formula	space group	case	functional	remark	result
CaBiO(BO3)	#62	Ca hopping between interstitial positions, ion charge: 2, path: the easiest	ML-r2SCAN on a learned potential's paths	-	migration barrier Em 0.37 eV
orthorhombic TiSi(210)/hexagonal Nb4AlC3(0001) junction	-	-	ML-r2SCAN+rVV10	this method failed a lab check	work of interfacial separation 3.79 J/m2
Cu2CdGeTe4	I-4	Cu migration by the interstitial mechanism, path: the easiest	ML-r2SCAN+rVV10 on a learned potential's paths	-	migration barrier Em 0.21 eV
monoclinic Y2MoO6(010) deposited on cubic Sc2O3(110)	-	-	ML-r2SCAN+rVV10 with HSE06 band edges	-	VBO (Y2MoO6 − Sc2O3) 0.17 eV
Ca4SbBr5	C2/m	-	ML-r2SCAN+rVV10	-	hole mass 0.64 mₑ
amorphous LaHfZrOx (La:Hf:Zr = 51:40:9)	-	-	ML-r2SCAN+rVV10	a learned potential made the glass	formation energy per atom -3.76 eV per atom
K4S2I3	#71	-	ML-r2SCAN meta-GGA	-	shear modulus 5.5 GPa
LiCuO2	#12	V_Li migration, ion charge: 2, path: the easiest	ML-HSE06 on a learned potential's paths	-	migration barrier Em 0.64 eV
hexagonal MgTe(11-20) deposited on zinc-blende BeTe(111)B, fit 2	-	-	ML-r2SCAN+rVV10 with HSE06 band edges	-	VBO (MgTe − BeTe) -0.75 eV
Ba3Sr4Ca	#71	-	ML-r2SCAN meta-GGA	-	estimated energy band gap 0.00 eV
Al(111) on a MgTiO3(10−14) substrate	-	-	ML-r2SCAN+rVV10 with HSE06 band edges	-	electron barrier height 0.75 eV
amorphous Al–Ga–Ge (69 at.% Al, 14 at.% Ga and 17 at.% Ge)	-	-	ML-r2SCAN with HSE06's shift	a learned potential made the glass; this method failed a lab check	estimated optical gap E_opt from Tauc extrapolation 1.75 eV